Estimated by a model fitted to DFT

ML-r2SCAN+rVV10 predicts that Be(0001) on WSi2(110) (molybdenum disilicide structure) (remark: this method has passed no lab check, and failed one on pairs that react) has an interfacial work of separation of 2.89 J m⁻². ML-r2SCAN+rVV10 gives Fd-3m PrMg2(100) on P-4m2 AlInAs2(100) [zincblende (110)] (remark: this method failed a lab check: work of separation) an interfacial work of separation of 2.1 J m⁻². ML-r2SCAN+rVV10 gives a hexagonal Tm(0001)/trigonal La2O3(0001) junction (remark: this method failed a lab check: work of separation) an interfacial work of separation of 1.77 J m⁻². ML-r2SCAN+rVV10 predicts that an orthorhombic YGe(111)/cubic Ir(111) junction has an interfacial work of separation of 3.84 J m⁻². ML-r2SCAN+rVV10 gives an orthorhombic LaInO3(001)/cubic IrP3(110) junction an interfacial work of separation of 1.3 J m⁻². ML-r2SCAN+rVV10 gives a monoclinic CoGe(100)/hexagonal NbN(10-10) junction an interfacial work of separation of 1.93 J m⁻². ML-r2SCAN+rVV10 gives an orthorhombic Ba3P4(100)/cubic LuNiSb(110) junction an interfacial work of separation of 1.59 J m⁻². ML-r2SCAN+rVV10 predicts that a cubic Cu3TaSe4(100)/tetragonal Sr3Ti2O7(001) junction has an interfacial work of separation of 0.94 J m⁻². ML-r2SCAN+rVV10 gives a rhombohedral Th3N4(0001)/rhombohedral RbTmO2(0001) junction an interfacial work of separation of 0.27 J m⁻². ML-r2SCAN+rVV10 predicts that Pm-3m CsPbBr3(110) on Pnma Sb2Se3(100) has an interfacial work of separation of 0.22 J m⁻². ML-r2SCAN+rVV10 gives a fcc Rh(100)/antifluorite Ir2P(111) junction an interfacial work of separation of 4.23 J m⁻². ML-r2SCAN+rVV10 gives the CaCO3(10−14)–Ag(001) interface (remark: this method failed a lab check: a work of adhesion's change between two substrates) an interfacial work of separation of 0.53 J m⁻². ML-r2SCAN+rVV10 predicts that a hexagonal AuSn(10-10)/zircon-type NbBO4(110) junction (remark: this method failed a lab check: work of separation) has an interfacial work of separation of 0.44 J m⁻². ML-r2SCAN+rVV10 predicts that R-3c Ti2O3(01-12) on P21 HfZrO4(10-2) [ferroelectric hafnia (210)] (remark: this method failed a lab check: work of separation) has an interfacial work of separation of 2.22 J m⁻². ML-r2SCAN+rVV10 gives a fcc Pb(110)/hexagonal Zn(0001) junction an interfacial work of separation of 0.94 J m⁻². ML-r2SCAN+rVV10 predicts that a fcc Cu(111)/B2 ErMg(111) junction has an interfacial work of separation of 2.74 J m⁻².